- crystalline WTaN2 on amorphous ZrO2: ML-r2SCAN (remark: a learned potential made the glass; this method failed a lab check) gate electrode EWF 4.39 eV
- Li-Zr-Co-Sn compound LiZrCoSn (space group F4̄3m, #216): ML-r2SCAN mh* 1.34 m_0
- AlYHfON glass (20.7 at.% Al, 11.7 at.% Y, 10.8 at.% Hf, 30.1 at.% O and 26.7 at.% N): ML-r2SCAN+rVV10 (remark: a learned potential made the glass) tensile modulus 146 GPa
- Ni-Ta-N glass (19 at.% Ta and 8 at.% N, balance Ni, ρ = 1.539 g/cm³): ML-r2SCAN+rVV10 (remark: a learned potential made the glass) tensile modulus 117 GPa
- CaLaGe2Te4 (space group R-3m), (01-18) surface: ML-r2SCAN vacuum work function 4.06 eV
- C₁₆H₁₄Cl₂B₂ (space group P1̄, #2): ML-r2SCAN+rVV10 estimated bandgap 2.87 eV
- La₂NSeF (space group I4̄m2, #119): ML-r2SCAN bulk modulus B 75 GPa
- β-Al₀.₂₅In₀.₅Ga₁.₂₅O₃/β-AlIn₀.₂₅Ga₀.₇₅O₃ interface on β-Al₀.₅In₀.₂₅Ga₁.₂₅O₃(010): an ML model of a dielectric-dependent hybrid+SOC (remark: this method failed a lab check) VBM of β-Al₀.₂₅In₀.₅Ga₁.₂₅O₃ relative to β-AlIn₀.₂₅Ga₀.₇₅O₃ 0.22 eV
- SrCa₂SnTe₄ (strontium calcium tin telluride) (space group Cm, #8), Caᵢ migration, ion charge: 1, path: the easiest: ML-HSE06 on a learned potential's paths diffusion energy barrier 0.72 eV
- CaGaAlSe4 (space group P4/nbm): ML-HSE06 high-frequency dielectric constant 5.73
- W₂Si₃As₃TeS₃ (space group P6̄, #174), (0001) face: ML-r2SCAN+rVV10 γ_surf 0.13 J/m^2
- Ta-Rh-Pd compound Ta₂RhPd (space group I4/mmm, #139), (110) face: ML-r2SCAN vacuum work function 4.30 eV
- La3Rh on amorphous HfO2: ML-r2SCAN (remark: a learned potential made the glass) work per unit area to separate the interface without relaxation 2.99 J/m^2
- Y₅Se₆S₂ (space group P4₃32, #212), (110) face: ML-r2SCAN+rVV10 γ_surf 0.62 J/m^2
- crystalline OsAlN₂ electrode on amorphous Al₂O₃: ML-r2SCAN (remark: a learned potential made the glass; this method failed a lab check) gate electrode EWF 4.32 eV
- Y₅Ir₂O₁₂ (yttrium iridium oxide) (space group C2/m, #12): ML-HSE06 high-frequency dielectric constant 6.04
- ScZn/Ge(111) Schottky junction: ML-r2SCAN with HSE06 band edges (remark: this method failed a lab check) Schottky barrier Φn 0.34 eV
- La6Au2N (space group P21/c): ML-r2SCAN ΔHf -0.77 eV/atom
- MgGaSiSO₇ (space group P2₁, #4), point defect V_O (q = 0), under oxygen-rich conditions: ML-HSE06 E_form 2.55 eV
- CdSbS2Cl (space group Pnma), S on Cl's site, in the growth that favours it most: ML-r2SCAN with HSE06 band edges (remark: further charges may be stable) defect formation enthalpy with the Fermi energy at midgap 0.24 eV
- Cs₂NH (space group R3̄m, #166): ML-r2SCANh static relative permittivity 14.8
- Ca₂GaF₇ (calcium gallium fluoride) (space group P2₁/c, #14): ML-r2SCAN ΔHf -3.67 eV/atom
- amorphous As10Ge5Te85: ML-r2SCAN+D3 (remark: a learned potential made the glass) estimated Eg excluding tail states 0.88 eV
- LiPb(101̄1) contact on SnO₂(101), coincidence cell 2: ML-r2SCAN+rVV10 with HSE06 band edges (remark: this method failed a lab check) Schottky barrier Φn -0.35 eV